Values estimated by a neural network (not first-principles results)

rhombohedral CdSnO3 (cadmium tin oxide) (space group R3c, #161) by ML-DD-r2SCANH with spin-orbit coupling -> bandgap difference (lowest direct − fundamental, DD-r2SCANH) 0.01 eV
monoclinic Sc8Cu3AgGeRh4 (space group C2/m, #12) by ML-DFT (r2SCAN) -> lowest of the three principal unscreened plasma energies 3.6 eV